Surrogate-model predictions

[ML-HSE06] HfZrO4 (Pc), Cu_Hf-Mg_Zr pair, an ordered alloy (remark: shallow levels aren't counted): ε(0/-1) − E_V = 0.97 eV
[ML-estimated HSE06] monoclinic HfO2 (P21/c), magnesium replacing a hafnium atom beside beryllium in place of one hafnium atom (remark: shallow levels aren't counted): E(+1/0) − E_VBM = 0.56 eV